Estimates for ideal, clean interfaces

Crystal	Method	Remark	Work of separation W_sep [J/m²]
Ba4As2O(001) covered by RbDyO2(10-14)	ML-predicted r2SCAN+rVV10	-	0.67
SiO2(101) (I-42d) covered by PtCoO2(0001)	ML-predicted r2SCAN+rVV10	this method failed a lab check: work of separation	2.8
Im-3m Ir3Ge7(100) on Pm-3m ScPt3(100)	ML-predicted r2SCAN+rVV10	-	3.41
R-3m Sb(0001) on R-3m HgIn(10-14)	ML-predicted r2SCAN+rVV10	-	0.63
P63/mmc WS2(0001) on Fddd RuGa2(001)	ML-predicted r2SCAN+rVV10	-	0.66
interface between Ta(110) and TiSi(110)	ML-predicted r2SCAN+rVV10	this method has passed no lab check, and failed one on pairs that react	3.61
interface between V(110) and SrMoO4(001)	ML-predicted r2SCAN+rVV10	this method failed a lab check: a work of adhesion's change between two substrates	2.7
cubic ZnS(110) covered by La2Hf2O7(110)	ML-predicted r2SCAN+rVV10	-	0.79
interface between Al3Sc(111) and Hf-terminated HfB2(0001)	ML-predicted r2SCAN+rVV10	this method has passed no lab check, and failed one on pairs that react	3.65
Pnma Pt3Ge2(001) on Pm-3n Nb3Te(111)	ML-predicted r2SCAN+rVV10	-	3.29
ZnAl2Se4(100) covered by PtSi(011)	ML-predicted r2SCAN+rVV10	this method failed a lab check: work of separation	0.71
interface between Pt(001) and Nb2C(01−11)	ML-predicted r2SCAN+rVV10	this method has passed no lab check, and failed one on pairs that react	4.9
SnSe(111) (Cmcm) covered by VB2(10-12)	ML-predicted r2SCAN+rVV10	this method failed a lab check: work of separation	2.36
BaCl2(001) covered by cubic TaN(100)	ML-predicted r2SCAN+rVV10	this method failed a lab check: work of separation	0.58
Nb3Si(100) covered by PdHg(110)	ML-predicted r2SCAN+rVV10	-	2.85
LaRh(010) covered by ZrTe3(001)	ML-predicted r2SCAN+rVV10	-	1.55